A fitted model's guesses for materials that may not exist (not first-principles results)

When glassy (Bi2O3)0.439(ZrO2)0.518(TiO2)0.043 is calculated with ML-r²SCAN+rVV10 (remark: a learned potential made the glass), the formation energy per atom is -2.30 eV atom⁻¹.
We ran ML-r²SCAN on the (21-31) face of hexagonal Ca2Cu2NpSe5 (P63cm) and found that its IP is 4.78 eV.
When glassy (In2O3)0.6(P2O5)0.4 is calculated with ML-r²SCAN (remark: a learned potential made the glass), the dielectric constant κ (static) is 10.7.
When orthorhombic CaCoPdGe2 (Pmmm) is calculated with ML-r²SCAN, the predicted bandgap energy is 0.00 eV.
We ran ML-r²SCAN on glassy (ZnO)0.368(TeO2)0.358(SnO2)0.221(In2O3)0.053 (remark: a learned potential made the glass) and found that its dielectric constant κ (static) is 15.6.
When glassy (SiO2)0.767(B2O3)0.111(MgO)0.122 is calculated with ML-r²SCAN+rVV10 (remark: a learned potential made the glass), the formation energy per atom is -2.88 eV atom⁻¹.
When the (001) face of monoclinic Li2CaSn2Te4 (P21) is calculated with ML-r²SCAN, the IP is 4.68 eV.
When monoclinic Rb2ScH3 (C2/c) is calculated with ML-r²SCAN, the effective hole mass is 4.2 m_e.
When the Si0.53125Ge0.46875/In0.25Al0.625Ga0.125P interface, pseudomorphic on Si(001) is calculated with ML-HSE06 with spin–orbit coupling (remark: this method failed a lab check), the CBM of In0.25Al0.625Ga0.125P relative to Si0.53125Ge0.46875 is 0.01 eV.
When Zr5Si3 (0001) (P63/mcm) on a NaYS2 (0001) (R-3m) substrate, lattice match 2 is calculated with ML-r²SCAN+rVV10 with HSE06 band edges (remark: this method failed a lab check), the electron Schottky barrier is 0.12 eV.
We ran ML-HSE on the O_i defect in trigonal CaNb2NiO7 (P-3m1) (remark: further charges may be stable) and found that its E(+/0) - E_VBM is 1.14 eV.
When glassy (P2O5)0.643(Ga2O3)0.143(SiO2)0.214 is calculated with ML-r²SCAN (remark: a learned potential made the glass), the dielectric constant κ (static) is 4.96.
When monoclinic K6HfPt2S3O6 (C2/m) is calculated with ML-r²SCAN, the effective hole mass is 2.56 m_e.
When the Va_Al defect in hexagonal K2AlTeS (P-6m2) (in the growth that favours it most) is calculated with ML-r²SCAN+rVV10 with HSE06 band edges (remark: further charges may be stable), the E_form (EF at midgap) is 1.25 eV.
When a two-layer AlO(OH) slab is calculated with ML-r²SCAN+rVV10 (remark: this method failed a lab check), the work of separation W_sep is 0.931 J m⁻².
We ran ML-r²SCAN+rVV10 on a two-layer SnNI slab (remark: this method failed a lab check) and found that its work of separation W_sep is 0.234 J m⁻².
We ran ML-r²SCAN and r²SCAN+rVV10 on Al2NP (P-4m2) and found that its static dielectric constant ε0 is 9.5.
When the neutral Va_O defect in monoclinic Be2Co3O8 (C2/m) (O-rich) is calculated with ML-r²SCAN, the defect formation enthalpy ΔHf is 1.81 eV.
We ran ML-r²SCAN on trigonal BaTaSbO6 (P312) (at 300 K) and found that its lattice thermal conductivity without isotope scattering is 4.4 W/mK.
When trigonal ordered Sr0.5Ca0.5CuAs (P-3m1) is calculated with ML-r²SCAN, the optical dielectric constant calculated with r2SCAN is 12.5.
We ran ML-r²SCAN+rVV10 with HSE06 band edges on the BeO (11-20) (P63mc)/NiCl2 (0001) (R-3m) interface and found that its VBM of BeO relative to NiCl2 is -0.28 eV.
When amorphous Al69As31 oxide is calculated with an ML model of a learned potential, the mass density (ρ) is 3.28 g/cm3.
We ran ML-r²SCAN on a film of crystalline PtN on a-ZrO2, with 2 interfacial O atoms per nm² (remark: a learned potential made the glass; this method failed a lab check) and found that its effective work function (EWF) is 4.93 eV.
When Se vacancy in HgBAsSe (R3m) (in the growth that favours it most) is calculated with ML-r²SCAN+rVV10 with HSE06 band edges (remark: further charges may be stable), the E_form (EF at midgap) is 0.67 eV.